Estimates, from a fitted model

For each compound: ML-estimated room-temperature thermal conductivity [W/(cm K)]; ML-estimated Debye temperature Θ_D [kelvins]
Mg2Sn0.83Si0.17 (Fm-3m, #225) | 0.0375 371
NaGaSe2 | 0.0162 207
Mn3P2Pd6 (P-31c, #163) | 0.130 256
Mn3Ge2O6 | 0.0398 451
Ba5Ga2Sb6 | 0.0091 191
Sn0.95Ge0.05S2 | 0.0334 228
Na7In3Pt2O10 | 0.0214 353
Sn0.18Pb0.82S (Pnma, #62) | 0.0060 194
NaLiS | 0.0424 445
Sr4Ag2Ge3Se8S3 | 0.00498 219
InTe3As | 0.0065 164
NaMgN | 0.066 591
Cd3Se2F2 | 0.0124 211
Cd0.62Zn0.38Te | 0.0240 179
Sb2Se1.11S1.89 | 0.0112 198
TeS | 0.0191 166